These calculated values have been blurred a little, so none is exact

At the approximate HSE06 level, S in place of one Si atom next to an extra, interstitial O atom in diamond cubic Si shows a +2/+1 level relative to the VBM of 0.48 eV.
At the approximate HSE06 level, a single As vacancy paired with the S_As substitutional defect at nearest-neighbour distance in zinc-blende GaAs (remark: S_As–v_As can rearrange into a lower defect; v_As can rearrange into a lower defect) shows an energy released by the reaction S_As(+1) + v_As(+1) → S_As–v_As(+2) of -0.25 eV.
At the approximate HSE06 level, a Cl_Te substitution paired with a vacancy on the tellurium site in zinc-blende ZnTe (remark: v_Te can rearrange into a lower defect) shows a binding energy with the Fermi level at the valence band's top of -0.77 eV.
At the approximate r2SCAN level, P in interstitial configuration with charge +1 in α-quartz SiO2 (remark: The lowest form's or the saddle's largest moves, in the smaller cell and then in HSE06, add up to over 0.8 Å, so HSE06's value is less sure) shows a migration energy (along [0 0 1]) of 0.66 eV.
At the approximate HSE06 level, the nearest-neighbour configuration of a single F atom replacing O and a single F atom replacing O in theta-Al2O3 shows a binding energy (positive if they attract) (between neutral defects) of 1.7 eV.
At the approximate HSE06 level, a F_O substitution paired with a Mg_Al substitution in rhombohedral LaAlO3 shows an energy of the +1/0 transition below the conduction band bottom of 4.44 eV.
At the approximate HSE06 level, a sulfur atom occupying a phosphorus site beside a sulfur atom occupying a phosphorus site in zinc-blende InP shows a binding energy at E_F = the conduction band's bottom of -0.06 eV.
According to approximate HSE06, the Fe interstitial [+3] in HfO2 (monoclinic, unpaired electrons: 3) (remark: If the spin changes on the way, to 5 unpaired electrons, the barrier in r2SCAN could be as low as 3.09 eV; If the spin changes on the way, to 5 unpaired electrons, the barrier in HSE06 could be as low as 2.86 eV) has an energy barrier for diffusion (excluding formation) (in all three dimensions) of 3.58 eV.
At the approximate r2SCAN level, C_i [-2] in ZrSiO4 (zircon-type) shows a hopping barrier for long-range diffusion (along [1 0 0]) of 1.64 eV.
At the approximate HSE06 level, Sn substituting for In adjacent to one Zn atom in place of a host Ga atom in In0.5Ga0.5As, with In and Ga in alternate (001) planes (the real alloy is mostly random) shows a binding energy (positive if they attract) (Sn_In(+1) + Zn_Ga(-1) → Sn_In–Zn_Ga(0)) of 0.34 eV.
According to approximate HSE06, Au on interstitial sites [-1] in garnet Y3Al5O12 (remark: r2SCAN's barrier changed by +0.37 eV from the smaller supercell to the larger, so it may not be converged in the cell's size; In r2SCAN a form with the displaced host atom further from the guest, or the host further rearranged, lies up to 0.9 eV below the lowest compact form) has an energy barrier for diffusion (excluding formation) (in all three dimensions) of 1.28 eV.
According to approximate r2SCAN, Be(B) diffusing via V(B) carrying total charge -4 in BAs (zinc-blende) (remark: The guest and the vacancy have formal charges of one sign, so they may repel, and be kept together only by the definition; In r2SCAN a form with the empty site further from the guest, or the host further rearranged, lies up to 0.3 eV below the lowest compact form; The r2SCAN search in 216 sites also met a path whose top is at only about 3.1 eV) has a migration barrier (in all three dimensions) of 3.19 eV.